Estimated by a model fitted to DFT

formula  symmetry  case  method  result
baddeleyite-type hafnia  -  F_O–Li_Hf  ML-HSE  E_bind (EF = Ev + Eg/2, > 0 is attractive) 1.43 eV
rutile germania  P4₂/mnm  B_Ge–Sb_Ge  ML-HSE  E_bind (n-type limit, EF = Ec, > 0 is attractive) 0.63 eV
2H-MoS2  P63/mmc  Fe on Mo's site next to Ta on Mo's site  estimated HSE  E_bind (Fe_Mo× + Ta_Mo′ -> (Fe_Mo-Ta_Mo)′, > 0 is attractive) -0.11 eV
wurtzite gallium(III) nitride  -  S_N–Beᵢ  surrogate HSE  E_bind (S_N• + Beᵢ•• -> (S_N-Beᵢ)•••, > 0 is attractive) -1.13 eV
α-quartz SiO2  P3221  Na on Si's site next to S on O's site  ML-HSE  E_bind (n-type limit, EF = Ec, > 0 is attractive) 0.96 eV
ZB indium(III) phosphide  -  Zn_In–Nᵢ  ML-predicted HSE  E_bind (Zn_In′ + Nᵢ× -> (Zn_In-Nᵢ)′, > 0 is attractive) 0.3 eV
zincblende zinc(II) selenide  F-43m  Mg_Zn–Re_Zn  estimated HSE  E_bind (Mg_Zn× + Re_Zn′ -> (Mg_Zn-Re_Zn)′, > 0 is attractive) 0.04 eV
sapphire (aluminum oxide)  -  La_Al–Te_O  ML-predicted HSE  E_bind (neutral defects, > 0 is attractive) 0.57 eV
ordered Hf₀.₅Zr₀.₅O₂  Pc  C_Zr–Si_O, an ordered alloy  estimated HSE  E_bind (Fermi level at the host's own trapped hole's level, > 0 is attractive) 2.59 eV
gallium antimonide-I  -  Ga_Sb–Y_Ga  ML-HSE  E_bind (EF = Ev + Eg/2, > 0 is attractive) 0.19 eV
monoclinic zirconium dioxide  -  Ba_Zr–Hᵢ  ML-HSE  E_bind (Fermi level at the host's own trapped hole's level, > 0 is attractive) 0.09 eV
HfSiO4  I41/amd  C on Hf's site next to Sc on Si's site  estimated HSE  E_bind (n-type limit, EF = Ec, > 0 is attractive) -0.47 eV
β-silicon carbide  -  Zn_Si–Nᵢ  estimated HSE  E_bind (p-type limit, EF = Ev, > 0 is attractive) 1.79 eV
bixbyite indium(III) oxide  -  Ge_In–Crᵢ  ML-predicted HSE  E_bind (Ge_In• + Crᵢ••• -> (Ge_In-Crᵢ)••••, > 0 is attractive) -0.71 eV
alpha-stannous oxide  P4/nmm  P_Sn–v_Sn  surrogate HSE  E_bind (P_Sn• + v_Sn′′ + h⁺ -> (P_Sn-v_Sn)×, > 0 is attractive) 0.83 eV
rhombohedral perovskite LAO  -  C_La–Ca_La  ML-HSE  E_bind (C_La′ + Ca_La′ -> (C_La-Ca_La)′′, > 0 is attractive) 0.14 eV